Estimated by a model fitted to DFT

formula; symmetry; case; functional; migration barrier [eV]
SiC; P63mc; Zr migration by the vacancy mechanism, 4H, on Si's site, paired with a vacancy of Si, charge -1; surrogate r2SCAN; 3.78
garnet Y3Al5O12; -; Ge_i migration, q = 0; ML-estimated r2SCAN; 0.6
anatase titania; -; As_i migration, q = +3; ML-predicted HSE06; 1.47
wurtzite beryllia; -; vacancy-mediated copper diffusion on the beryllium sublattice, q = -2; estimated r2SCAN; 1.8
Ga2O3; C2/m; Br migration by the interstitial mechanism, β-phase, charge +3; ML-HSE06; 0.69
zinc-blende ZnSe; -; Ga_i migration, q = +3; ML-r2SCAN; 1.2
zircon-type ZrSiO4; -; Se_i migration, q = 0; ML-r2SCAN; 0.37
monoclinic hafnium dioxide; -; vacancy-mediated yttrium diffusion on the hafnium sublattice, q = -5; surrogate HSE06; 2.69
InGaZnO4; P2/m; Ti migration by the interstitial mechanism, ordered crystalline, charge +1; ML-estimated r2SCAN; 1.08
fluorite-type nickel disilicide; -; vacancy-mediated magnesium diffusion on the silicon sublattice; ML-estimated r2SCAN; 1.95
rhombohedral yttrium oxyfluoride; -; vacancy-mediated sodium diffusion on the yttrium sublattice, q = -5; ML-estimated HSE06; 2.63
α-quartz silicon dioxide; -; Ga_i migration, q = +1; estimated r2SCAN; 0.32